At the ML-r2SCAN+rVV10 level, bilayer ZrTiSe4 (remark: this method failed a lab check) shows an interfacial work of separation of 0.31 J/m2.

At the ML-r²SCAN level, glassy Mg₀.₄₄Si₀.₃₈Y₀.₁₈OxNy (N/(N+O) = 0.06) (remark: a learned potential made the glass) shows a ΔE_f of -3.0 eV atom⁻¹.

According to ML-r²SCAN, the (010) surface of CaBi4Sb4S (space group Imm2) has a surface energy of 0.3 J/m2.

At the ML-r2SCAN+rVV10 with HSE06 band edges level, single-layer HfS₂ on a Ta (111) electrode (remark: this method failed a lab check) shows an E_c − E_F at the interface of 0.5 eV.

At the ML-r2SCAN+rVV10 with HSE06 band edges level, a Ti₆O (101̄1)/Rb₂Te (110) Schottky contact, fit 3 (remark: this method failed a lab check) shows an E_c − E_F at the interface of 0.2 eV.

At the ML-r2SCAN+U and PBEsol+U level, LiCr₇Fe₇Co₂F₃₄ (space group P3̄m1) shows an electronic contribution to the dielectric constant of 2.8.

At the ML-r2SCAN+rVV10 with HSE06 band edges level, single-layer WSSe (Se side down) on a PtTe electrode (remark: this method failed a lab check) shows an E_c − E_F at the interface of 1.4 eV.

At the ML-r²SCAN level, La2Al11Zn10Pd3 (space group P21/m) shows an ω_p of 3.6 eV.